Machine-learning estimates for known or invented materials (not first-principles results)

1. Y2OSe2 [P21/c], V_O^{0}, O-rich: ML-r2SCAN meta-GGA Δμ_tot 0.0 μ_B
2. Pb3SnZn4 [Pm-3m], V_Zn^{0}, Zn-rich: ML-r²SCAN+rVV10 Δμ_tot 0.0 μ_B
3. CoCuSn [P63/mmc], V_Sn^{0}, Sn-rich: ML-r2SCAN meta-GGA Δμ_tot 0.2 μ_B
4. Mg2Mo5GeB2 [Pmm2], neutral Mg vacancy, Mg-rich: ML-r2SCAN meta-GGA Δμ_tot 0.0 μ_B
5. Co2AlGe [P4/mmm], V_Co^{0}, Co-rich: ML-r2SCAN meta-GGA Δμ_tot -2.2 μ_B
6. Ba3SrLi4F12 [C2/c], neutral F vacancy, F-rich: ML-r2SCAN meta-GGA Δμ_tot 1.0 μ_B
7. Cu2Ge [P-62m], neutral Cu vacancy, Cu-rich: ML-r2SCAN meta-GGA Δμ_tot 0.0 μ_B
8. LaGaC6 [P6/mmm], V_C^{0}, C-rich: ML-r2SCAN meta-GGA Δμ_tot 0.0 μ_B
9. MgPdF6 [R-3], neutral F vacancy, F-rich: ML-r2SCAN meta-GGA Δμ_tot 0.8 μ_B
10. CrGa4Ge [Cmc21], neutral Cr vacancy, Cr-rich: ML-r2SCAN meta-GGA Δμ_tot 2.2 μ_B
11. YRhNi4 [Pbam], V_Ni^{0}, Ni-rich: ML-r2SCAN meta-GGA Δμ_tot -0.6 μ_B
12. MgYPd4Al2 [P-6m2], V_Mg^{0}, Mg-rich: ML-r2SCAN meta-GGA Δμ_tot 0.0 μ_B